Properties predicted by machine learning for real and hypothetical materials (not first-principles results).

| compound | space group | theory | density [g/cm3] |
|---|---|---|---|
| Li2ScLuO4 | #119 | ML-r2SCAN | 5.81 |